Surrogate-model predictions

Q: What does surrogate HSE06 give for Hf on Ga's site next to P on Ga's site in wurtzite GaN in P63mc?
A: The binding energy (positive if they attract) (Hf_Ga(+1) + P_Ga(0) → Hf_Ga–P_Ga(+1)) is 0.61 eV.

Task: estimate the ML-estimated HSE06 result for the N-Be pair (N(O)–Be(i)) in monoclinic HfO2 in P2_1/c.
Answer: binding energy (positive if they attract) (between neutral defects) 3.01 eV

Q: What does ML-estimated HSE06 give for Cl on O's site next to In on Zr's site in monoclinic ZrO2 in P21/c?
A: The binding energy (positive if they attract) (Cl_O(-1) + In_Zr(-1) → Cl_O–In_Zr(-2)) is 0.9 eV.

Task: estimate the ML-estimated HSE06 result for Be on Si's site next to interstitial N in 4H-SiC in P63mc.
Answer: binding energy (positive if they attract) (Be_Si(0) + N_i(+1) → Be_Si–N_i(+1)) 3.28 eV

Task: estimate the surrogate HSE06 result for the Li-O pair (Li(Ga)–O(i)) in monoclinic Ga2O3.
Answer: binding energy (positive if they attract) (Li_Ga(0) + O_i(+1) → Li_Ga–O_i(+1)) 1.89 eV

Task: estimate the estimated HSE06 result for the Ag-As pair (Ag(Al)–As(N)) in AlN.
Answer: binding energy (positive if they attract) (Ag_Al(+1) + As_N(+3) → Ag_Al–As_N(+4)) 3.55 eV

Task: estimate the ML-predicted HSE06 result for the Cu-vacancy pair (Cu(Al)–V(O)) in α-Al2O3.
Answer: binding energy (positive if they attract) (between neutral defects) 5.41 eV

Q: What does surrogate HSE06 give for the Ti-Y pair (Ti(In)–Y(Zn)) in InGaZnO4 in P2/m (modeled as an ordered alloy)?
A: The binding energy (positive if they attract) (Ti_In(+1) + Y_Zn(+1) → Ti_In–Y_Zn(+2)) is -0.13 eV.

Task: estimate the ML-predicted HSE06 result for the Ag-Nb pair (Ag(Ga)–Nb(Ga)) in GaAs.
Answer: binding energy (positive if they attract) (Ag_Ga(-2) + Nb_Ga(0) → Ag_Ga–Nb_Ga(-2)) 0.12 eV

Task: estimate the surrogate HSE06 result for the Be-N pair (Be(Si)–N(Si)) in Si.
Answer: binding energy (positive if they attract) (between neutral defects) 2.17 eV

Q: What does estimated HSE06 give for the Ag-Sc pair (Ag(Hf)–Sc(Hf)) in HfZrO4 in Pc (modeled as an ordered alloy)?
A: The binding energy (positive if they attract) (Ag_Hf(0) + Sc_Hf(0) → Ag_Hf–Sc_Hf(0)) is 0.82 eV.

Q: What does ML-estimated HSE06 give for the As-Zn pair (As(Si)–Zn(Si)) in α-quartz SiO2?
A: The binding energy (positive if they attract) (As_Si(+1) + Zn_Si(0) → As_Si–Zn_Si(+1)) is 0.67 eV.